# ML estimates

monoclinic Ba-Pd-Pt compound BaPd4Pt3 [C2/m, No. 12]; ML-r2SCAN; enthalpy of formation -0.33 eV atom⁻¹